cubic TiN(100)/kesterite Cu2ZnGeTe4(001) interface by ML-r²SCAN+rVV10 → interfacial dipole shift -2.02 eV
Pbca HfO2(001) on Pm-3m Ca3PN(110) by ML-r²SCAN+rVV10 → interfacial dipole shift 1.94 eV
D022 NbGa3(112)/rock-salt NaI(100) interface by ML-r²SCAN+rVV10 → interfacial dipole shift 0.82 eV
Fm-3m NiSi2(111) on I41/amd ThCl4(101) by ML-r²SCAN+rVV10 → interfacial dipole shift -0.30 eV
cubic GaN(110)/monoclinic Ta2O5(100) interface by ML-r²SCAN+rVV10 → interfacial dipole shift -0.89 eV
cubic HfO2(111)/cubic ScPtSb(110) interface by ML-r²SCAN+rVV10 → interfacial dipole shift -0.27 eV
GaSe(0001) (P63/mmc)/trigonal InSiTe3(0001) interface by ML-r²SCAN+rVV10 → interfacial dipole shift -0.02 eV
P21/m HfS3(001) on Immm CsO(011) by ML-r²SCAN+rVV10 → interfacial dipole shift 3.09 eV